formula, functional, remark, effective work function [eV]
Zr3Lu on top of HfO2, ML-r²SCAN, a learned potential made the glass; this method failed a lab check, 3.40